# Values estimated by a neural network for materials that may not exist (not simulated directly)

We ran ML-r2SCAN with HSE06 band edges on Ba on S's site in Sr3B2S6 (C2/c) (remark: further charges may be stable) and found that its transition level above valence band (0/-1) is 2.8 eV.